Learned estimates of DFT results for real and hypothetical materials:

Task: estimate the ML-r²SCAN result for the Cu–Mg antisite pair in Cu3Mg [P63/mmc, No. 194] (charge: 0).
Answer: close anti-site pair energy 0.50 eV

Task: estimate the ML-r²SCAN result for the Cr–Sn antisite pair in Cr3SnN [P-421m, No. 113] (charge: 0).
Answer: close anti-site pair energy 2.86 eV

Task: estimate the ML-r²SCAN+U result for the Mn–As antisite pair in AgMnAsO4 [Pnma, No. 62] (charge: 0).
Answer: close anti-site pair energy 2.59 eV

Task: estimate the ML-r²SCAN result for the Bi–Sc antisite pair in BiScO3 (bismuth scandium oxide) [C2/m, No. 12] (charge: 0).
Answer: close anti-site pair energy 1.52 eV

Q: What does ML-r²SCAN give for the V–Ba antisite pair in BaV2Sb2 [Pm, No. 6] (charge: 0)?
A: The close anti-site pair energy is 3.49 eV.

Q: What does ML-r²SCAN+rVV10 give for the Cd–Sn antisite pair in CdSnAs2 (cadmium tin diarsenide) [I-42d, No. 122] (charge: 0)?
A: The close anti-site pair energy is 0.82 eV.

Q: What does ML-r²SCAN+rVV10 give for Bi and Pb on each other's sites in Pb2Bi2Se5 [P-3m1] (charge: 0)?
A: The close anti-site pair energy is 0.06 eV.

Task: estimate the ML-r²SCAN result for the N–O antisite pair in La2O2(CN2) (lanthanum oxycyanamide) [P-3m1, No. 164] (charge: 0).
Answer: close anti-site pair energy 2.76 eV

Task: estimate the ML-r²SCAN+U result for S and Co on each other's sites in CuCo(SO4)2 [I4/mcm] (charge: 0).
Answer: close anti-site pair energy 4.80 eV

Task: estimate the ML-r²SCAN+rVV10 result for the Mg–S antisite pair in MgS (magnesium monosulfide) [Pnma, No. 62] (charge: 0).
Answer: close anti-site pair energy 8.36 eV

Q: What does ML-r²SCAN give for the Ta–Sn antisite pair in TaSnMn4 [P-3m1, No. 164] (charge: 0)?
A: The close anti-site pair energy is 0.86 eV.

Q: What does ML-r²SCAN give for the Al–Rh antisite pair in Rh2Al9 [P21/c, No. 14] (charge: 0)?
A: The close anti-site pair energy is 2.10 eV.